Estimates, from a fitted model

Columns: ML-estimated elastic constant C12 [gigapascals]; ML-estimated ΔH_f [eV/atom]; ML-estimated bulk modulus [GPa]; ML-estimated modulus of rigidity [GPa]; ML-estimated Debye θ [K]
YCo2Te2C: 52 -0.51 80 40.6 274